{"formula": "film of scheelite-type SrZnF4(001) on cubic La2O3(110)", "xc": "ML-r2SCAN+rVV10", "remark": "this method failed a lab check", "ideal work of separation [J m-2]": 1.13}
{"formula": "film of MgCu2-type NdPt2(100) on B1 MgO(100), lattice match 2", "xc": "ML-r2SCAN+rVV10", "remark": "this method failed a lab check", "ideal work of separation [J m-2]": 0.96}
{"formula": "film of hexagonal TiB2(0001) on cubic ZrC(100)", "xc": "ML-r2SCAN+rVV10", "remark": "this method failed a lab check", "ideal work of separation [J m-2]": 3.97}
{"formula": "Pm-3m YAg(110) on Pmmn Cu3Al(100)", "xc": "ML-r2SCAN+rVV10", "remark": "this method failed a lab check", "ideal work of separation [J m-2]": 2.70}
{"formula": "Fm-3m VH2(111) on F-43m CdSe(110)", "xc": "ML-r2SCAN+rVV10", "remark": "this method failed a lab check", "ideal work of separation [J m-2]": 0.58}
{"formula": "film of cubic ZrIr3(111) on rhombohedral PdCoO2(0001)", "xc": "ML-r2SCAN+rVV10", "remark": "this method failed a lab check", "ideal work of separation [J m-2]": 5.46}
{"formula": "film of cubic Ir(111) on rhombohedral RbTbS2(0001)", "xc": "ML-r2SCAN+rVV10", "remark": "this method failed a lab check", "ideal work of separation [J m-2]": 0.48}
{"formula": "I41/amd YSi2(001) on F-43m VFeSb(110), fit 2", "xc": "ML-r2SCAN+rVV10", "remark": "this method failed a lab check", "ideal work of separation [J m-2]": 2.69}